## Ba₄Zn₃Si₄As₇P₃ (space group P2₁), point defect V(As)
ML-r2SCAN with HSE06 band edges results
remark: further charges may be stable
transition level above valence band (+1/0): 0.71 eV

## Ac2SrPtO6 (space group P21/c), O vacancy
ML-r2SCAN with HSE06 band edges results
remark: further charges may be stable
transition level above valence band (+1/0): 1.23 eV

## YInN2 (space group Pmma), interstitial N
ML-DFT-HSE06 results
remark: further charges may be stable
transition level above valence band (+1/0): 0.93 eV

## Zn₃BeO₄ (zinc beryllium oxide) (space group Pmn2₁), point defect Al(Zn)
ML-DD-RSH-CAM results
remark: further charges may be stable
transition level above valence band (+1/0): 5.04 eV

## Cs2LiScF6 (space group Fm-3m), F vacancy
ML-r2SCAN with HSE06 band edges results
remark: further charges may be stable
transition level above valence band (+1/0): 7.09 eV

## Na₄PbS₄ (sodium lead sulfide) (space group P-1), point defect Sᵢ
ML-DFT-HSE06 results
remark: further charges may be stable
transition level above valence band (+1/0): 0.75 eV

## KNaO (potassium sodium oxide) (space group Pbcn), point defect Cl(O)
ML-r2SCAN+rVV10 with HSE06 band edges results
remark: further charges may be stable
transition level above valence band (+1/0): 3.59 eV

## Ag₂In₂Se₃S (space group C2), point defect F(Se)
ML-r2SCAN+rVV10 with HSE06 band edges results
remark: further charges may be stable
transition level above valence band (+1/0): 1.13 eV

## LaNbO₄ (lanthanum niobium oxide) (space group C2/c), point defect W(Nb)
ML-DD-RSH-CAM results
remark: further charges may be stable
transition level above valence band (+1/0): 4.71 eV

## BaLa2ZnS5 (space group I4/mcm), Nd on Zn's site
ML-r2SCAN with HSE06 band edges results
remark: further charges may be stable; 4f levels left out
transition level above valence band (+1/0): 2.32 eV

## Mg₄Te₃S (space group Pmn2₁), point defect Teᵢ
ML-DFT-HSE06 results
remark: further charges may be stable
transition level above valence band (+1/0): 0.65 eV

## GaAsO4 (space group P3121), Ni on Ga's site
ML-r2SCAN with HSE06 band edges results
remark: further charges may be stable
transition level above valence band (+1/0): 1.23 eV

## CsNaHgS₂ (cesium sodium mercury sulfide) (space group Cmme), point defect F(S)
ML-DFT-HSE06 results
remark: further charges may be stable
transition level above valence band (+1/0): 1.72 eV

## CuGa₂AsTe₂ (space group I-4m2), point defect Si(Ga)
ML-r2SCAN+rVV10 with HSE06 band edges results
remark: further charges may be stable
transition level above valence band (+1/0): 0.92 eV

## Zn₈TeSe₇ (space group F-43m), point defect Tb(Zn)
ML-DFT-HSE06 results
remark: further charges may be stable; 4f levels left out
transition level above valence band (+1/0): 2.12 eV

## Bi2Te2Se (space group R-3m), N on Se's site
ML-DD-RSH-CAM results
remark: further charges may be stable
transition level above valence band (+1/0): 0.01 eV

## MgP₂O₆ (space group C2/c), point defect C(O)
ML-r2SCAN with HSE06 band edges results
remark: further charges may be stable
transition level above valence band (+1/0): 2.17 eV

## Mg₃HgS₄ (magnesium mercury sulfide) (space group Pmn2₁), point defect Sc(Mg)
ML-r2SCAN with HSE06 band edges results
remark: further charges may be stable
transition level above valence band (+1/0): 2.95 eV

## Ag₂GaAlS₄ (silver gallium aluminum sulfide) (space group I-4), point defect Sr(Ag)
ML-r2SCAN with HSE06 band edges results
remark: further charges may be stable
transition level above valence band (+1/0): 2.68 eV

## VOCl3 (space group R3m), O vacancy
ML-DFT-HSE06 results
remark: further charges may be stable
transition level above valence band (+1/0): 1.95 eV

## Na₂BeF₄ (sodium beryllium fluoride) (space group Ama2), point defect V(F)
ML-r2SCAN with HSE06 band edges results
remark: further charges may be stable
transition level above valence band (+1/0): 7.25 eV

## NaAlGe (sodium aluminum germanide) (space group F-43m), point defect V(Ge)
ML-r2SCAN with HSE06 band edges results
remark: further charges may be stable
transition level above valence band (+1/0): 0.26 eV

## Zr₂TiN₄ (zirconium titanium nitride) (space group Pbam), point defect V(N)
ML-DFT-HSE06 results
remark: further charges may be stable
transition level above valence band (+1/0): 1.26 eV

## HfMg3MoO8 (space group R-3), interstitial Mg
ML-DFT-HSE06 results
remark: further charges may be stable
transition level above valence band (+1/0): 3.33 eV

## Be₂GeO₄ (space group Pc), point defect F(O)
ML-r2SCAN with HSE06 band edges results
remark: further charges may be stable
transition level above valence band (+1/0): 4.39 eV

## MgSnN₂ (magnesium tin nitride) (space group Pna2₁), point defect Al(Mg)
ML-DFT-HSE06 results
remark: further charges may be stable
transition level above valence band (+1/0): 2.26 eV

## CaO (space group Fm-3m), interstitial H
ML-DFT-HSE06 results
remark: further charges may be stable
transition level above valence band (+1/0): 3.82 eV

## Sc₂SiO₅ (space group I4₁/amd), point defect Siᵢ
ML-DFT-HSE06 results
remark: further charges may be stable
transition level above valence band (+1/0): 4.77 eV

## ZrTiO₄ (zirconium titanium oxide) (space group P2/c), point defect Nb(Zr)
ML-DFT-HSE06 results
remark: further charges may be stable
transition level above valence band (+1/0): 3.43 eV

## TlErS₂ (thallium erbium sulfide) (space group R-3m), point defect Sᵢ
ML-r2SCAN with HSE06 band edges results
remark: further charges may be stable; 4f levels left out
transition level above valence band (+1/0): 0.01 eV

## ZnWO3F2 (space group Cmcm), S on F's site
ML-DD-RSH-CAM results
remark: further charges may be stable
transition level above valence band (+1/0): 4.02 eV

## MgSeO₄ (space group Cmcm), point defect Hᵢ
ML-r2SCAN with HSE06 band edges results
remark: further charges may be stable
transition level above valence band (+1/0): 3.56 eV